Surrogate-model predictions for possibly hypothetical materials (not first-principles results).

| compound | space group | theory | result |
|---|---|---|---|
| HfSiAs(210) slab | Pnma | an ML model of the study of adsorption in HSE06+D4 (starting from r²SCAN's structures) | adsorption energy ΔE_N calculated with HSE06+D4 -0.81 eV |
| CdSnN2 | I-42d | ML-r²SCAN+rVV10 | mean linear CTE at 300 K 3.6 ppm/°C |